Learned estimates of DFT results

RbKAgP [P21/m] | ML-r2SCAN+rVV10 | hole density of states mass 4.1 m_e
Y4NiSe2S [P2/m] | ML-r2SCAN+rVV10 | mean sound speed 3.16 km/s
tetragonal CrAuIn2 [P4/mmm, no. 123] | ML-DFT-r2SCAN | volume 19.7 Å³/atom
RbBe2InF8 [C2/m] | ML-DFT-r2SCAN | net moment 0.000 μB/atom
monoclinic V2Cr3B4 [P21/c, no. 14] | ML-DFT-r2SCAN | formation energy with spin-orbit coupling -0.61 eV/atom
tetragonal La5RhTe4 [P4/nmm, no. 129] | ML-DFT-r2SCAN | reflectance (550 nm) 25.8 %
monoclinic SePo2 [P21/c, no. 14] | ML-DFT-HSE06 | predicted least direct gap 0.73 eV
rhombohedral PrZnAsO [R-3m, no. 166] | ML-DFT-r2SCAN | electronic polarisability 13.4 Å³ per formula unit
rhombohedral K3SbSe3 [R3c, no. 161] | ML-DFT-r2SCAN | electron mass (along c) 1.74 m_e
In0.75Ga0.25As0.875P0.125/Al0.8125Ga0.1875As0.3125Sb0.6875 on InP(110) | ML-HSE06 with spin–orbit coupling | predicted first layer's gap 0.60 eV
trigonal NaLiZnS2 [P3m1, no. 156] | ML-r2SCAN+rVV10 shifted to the HSE06 gap | refractive index at long wavelengths 2.12
orthorhombic Ni3O(OH)4 [Pnma, no. 62], temp. 300 K | ML-r2SCAN+U | median lifetime (heat carriers) 14.1 ps
La4Te2OS [P2/m] | ML-r2SCAN+rVV10 | elastic constant (C13) 55 GPa
triclinic Si2B3H6Cl4 [P-1, no. 2] | ML-r2SCAN+rVV10 | distance to the next conduction band 0.13 eV
orthorhombic Ga16Ag9Pd4Ru3 [Pmmm, no. 47] | ML-DFT-r2SCAN | hydrostatic bulk modulus 117 GPa
tetragonal ScZr2Tl [I4/mmm, no. 139] | ML-DFT-r2SCAN | reflectance (633 nm) 56.0 %